Learned estimates of DFT results for materials that may not exist (not calculations):

film of Pt₃Sn(111) on MgAl₂O₄(001) (spinel type); ML-r2SCAN+rVV10 (remark: this method failed a lab check); work of adhesion (at most twice the metal's surface energy): 0.79 J/m²
film of Rh(111) on LaScO₃(010) (orthorhombic perovskite type); ML-r2SCAN+rVV10 (remark: this method failed a lab check); work of adhesion (at most twice the metal's surface energy): 1.53 J/m²
film of Mo(110) on PdCoO₂(01−12) (delafossite type); ML-r2SCAN+rVV10 (remark: this method failed a lab check); work of adhesion (at most twice the metal's surface energy): 3.49 J/m²
film of Al₃Sc(111) on In₂O₃(01−12) (corundum structure); ML-r2SCAN+rVV10 (remark: this method failed a lab check); work of adhesion (at most twice the metal's surface energy): 2.29 J/m²
film of Be(0001) on Zr-terminated CaZrO₃(010) (orthorhombic perovskite type); ML-r2SCAN+rVV10 (remark: this method failed a lab check); work of adhesion (at most twice the metal's surface energy): 1.23 J/m²
film of Ni(111) on ReB₂(10−10) (rhenium diboride type); ML-r2SCAN+rVV10 (remark: this method failed a lab check); work of adhesion (at most twice the metal's surface energy): 4.88 J/m²
film of K(110) on TiSi₂(001) (C49 structure); ML-r2SCAN+rVV10 (remark: this method failed a lab check); work of adhesion (at most twice the metal's surface energy): 0.264 J/m²
Sc(0001) on WSi2(001) (molybdenum disilicide structure); ML-r2SCAN+rVV10 (remark: this method failed a lab check); work of adhesion (at most twice the metal's surface energy): 3.00 J/m²
film of Rh(111) on Ta-terminated Ta₂N(10−11) (ε-Fe2N type); ML-r2SCAN+rVV10 (remark: this method failed a lab check); work of adhesion (at most twice the metal's surface energy): 5.4 J/m²
film of CuAu(101) on CaCO₃(10−14) (calcite type); ML-r2SCAN+rVV10 (remark: this method failed a lab check); work of adhesion (at most twice the metal's surface energy): 0.58 J/m²
Zr(0001) on ScPO4(100) (zircon structure); ML-r2SCAN+rVV10 (remark: this method failed a lab check); work of adhesion (at most twice the metal's surface energy): 1.43 J/m²
Pb(001) on SiO2(110) (rutile structure); ML-r2SCAN+rVV10 (remark: this method failed a lab check); work of adhesion (at most twice the metal's surface energy): 0.432 J/m²
film of Cd(0001) on KBr(001) (rock salt type); ML-r2SCAN+rVV10 (remark: this method failed a lab check); work of adhesion (at most twice the metal's surface energy): 0.279 J/m²
film of CuPd(110) on RhSi(110) (FeSi type); ML-r2SCAN+rVV10 (remark: this method failed a lab check); work of adhesion (at most twice the metal's surface energy): 3.27 J/m²
film of Be(0001) on N-terminated MoN(11−20) (δ-MoN type); ML-r2SCAN+rVV10 (remark: this method failed a lab check); work of adhesion (at most twice the metal's surface energy): 1.92 J/m²
film of Rh(111) on CaF₂(110) (fluorite type); ML-r2SCAN+rVV10 (remark: this method failed a lab check); work of adhesion (at most twice the metal's surface energy): 0.62 J/m²